# Neural-network predictions for known or invented materials (not first-principles results)

Calculations on a-SiO2/a-HfO2 (oxide layer: 50% Ge + 50% Pm) with ML-DFT (r2SCAN) (remark: a learned potential made the glass; this method failed a lab check; the HfO2 is largely crystalline) yield a V_th shift of -0.292 V.